Within ML-PBEsol, Mg6Zn3In3Te2W in C222 is found to have a bulk modulus K of 56 GPa. Within ML-r²SCAN, the (110) surface of HfO2 in Pbcn is found to have an IP of 6.7 eV. Within ML-r2SCAN0, Gd2Ge2O7 in C2/m is found to have an ε∞ of 3.1. Within ML-PBEsol with spin–orbit coupling, MgNiRh14W7 in P-3m1 is found to have a bulk resistivity at room temperature of 46 micro-ohm cm. CsPbInBr6 in P312 was studied in ML-r2SCAN+rVV10, where its estimated VBM–CBM gap equals 3.2 eV. RbLiSi2O5 in P2_1 was studied in ML-GW (G0W0@r2SCAN), where its estimated VBM–CBM gap equals 8.3 eV. The point defect Tl_i in Rb3Nb2Tl3Se4S4 in Ccce (at the defect's most favorable μ limit) was studied in ML-r2SCAN+rVV10 with HSE06 band edges (remark: further charges may be stable), where its formation energy ΔEf with the Fermi level at the center of the bandgap equals 1.0 eV. The (20-1) surface of C11H16O2 in P21 was studied in ML-r2SCAN+U, where its IP equals 5.4 eV. Within ML-r2SCAN, quasi-harmonic to first order, BaCa2O3 in P-3m1 is found to have an average linear CTE at 300 K (r2SCAN) of 14 ×10⁻⁶ K⁻¹. Within ML-r2SCAN+rVV10, C6Li9Br2IN2 in P-1 is found to have an estimated VBM–CBM gap of 2.1 eV. Within ML-r2SCAN+U, K3Ti3Ni2BiO11 in P1 is found to have an electron effective mass m* of 6 mₑ. Within ML-r²SCAN, CaAlAs in Cmcm is found to have an estimated VBM–CBM gap of 0.0 eV. Within ML-r2SCAN+rVV10, the (10-17) surface plane of LaCeSN in R-3m is found to have a surface formation energy of 1.1 J/m². Within ML-r2SCAN+rVV10 with HSE06 band edges, the interface between In(101) and litharge-type SnO(001) is found to have an n-type SBH of -0.4 eV. TbRh4Ag in F-43m was studied in ML-r²SCAN, where its plasma frequency ωp equals 4.7 eV. Within ML-r2SCAN with HSE06's shift, glassy Al0.56Ti0.36Nb0.08O1.76 (remark: a learned potential made the glass; this method failed a lab check) is found to have an estimated Tauc gap of 4.2 eV.